# ML estimates for possibly hypothetical materials (not simulated directly)

## monolayer GeSe on Ag(111)
ML-r²SCAN+rVV10 results
unrelaxed work of separation W_sep: 0.88 J m-2

## Al (110) contact to SnO monolayer
ML-r²SCAN+rVV10 results
unrelaxed work of separation W_sep: 0.63 J m-2